Neural-network predictions for known or invented materials (not first-principles results).

- rhombohedral PtAg$_5$Mg$_4$ (space group R3, no. 146): ML-r²SCAN shear modulus of elasticity 28 GPa
- cubic ReNb (space group Pm$\bar{3}$m, no. 221), (1 1 1)-oriented surface: ML-r²SCAN surface energy per unit area 3.5 J/m^2
- amorphous Zr54Ba27Al19 oxide: ML-r2SCAN with HSE06's shift (remark: a learned potential made the glass; this method failed a lab check) predicted Tauc gap 5.3 eV
- tetragonal Cu$_2$HgGeS$_4$(001) covered by cubic GaAs(110): ML-r2SCAN+rVV10 with HSE06 band edges valence band lineup (GaAs measured from Cu$_2$HgGeS$_4$) -0.1 eV
- Na2TbMoO4(AsO4) (space group Ibca): ML-r²SCAN (remark: without LO-TO splitting) highest-frequency Γ mode without LO–TO splitting 971 1/cm
- V(110)/olivine-type BeAl$_2$O$_4$(101): ML-r2SCAN+rVV10 with HSE06 band edges electron Schottky barrier 3.8 eV
- amorphous Hf67Ta33 oxide: ML-r2SCAN+rVV10 (remark: a learned potential made the glass) elastic modulus (E) 132 GPa
- MgGeAs2 (space group I-42d), As vacancy: ML-HSE (remark: further charges may be stable) (1+/0) CTL above the VBM 0.3 eV
- orthorhombic IrNaC (space group Cmce, no. 64): ML-r²SCAN formation enthalpy 0.0 eV/atom
- Be4Cu3AgSe9S3 (space group P21/m): ML-r2SCAN, quasi-harmonic to first order direction-averaged linear expansion coefficient α$_L$(300 K) computed with the r2SCAN functional 11 ×10⁻⁶ K⁻¹
- orthorhombic Ta$_5$KO$_{13}$ (space group Pbcm, no. 57), N at the O position: ML-r²SCAN (remark: further charges may be stable) (0/1-) CTL above the VBM 1.6 eV
- P4/nmm SnO(001) on R-3m KPrS2(0001), fit 2: ML-r2SCAN+rVV10 (remark: this method failed a lab check) interfacial work of separation 0.2 J/m^2
- cubic Ni$_{13}$Co$_{20}$Tm$_{15}$ (space group F$\bar{4}$3m, no. 216): ML-r²SCAN B$_0$ 123 GPa
- a-Ag$_{0.26}$Ge$_{0.25}$P$_{0.16}$Te$_{0.33}$: ML-r2SCAN with HSE06's shift (remark: a learned potential made the glass; this method failed a lab check) predicted Tauc gap 0.4 eV
- amorphous Co49P37Ta8Cr6: ML-r²SCAN (remark: a learned potential made the glass) density 8.1 g cm⁻³
- hexagonal Zr (space group P6$_3$/mmc, no. 194), Zn as a dilute alloying solute: ML-r²SCAN enthalpy of dissolution of the solute from its elemental form -0.1 eV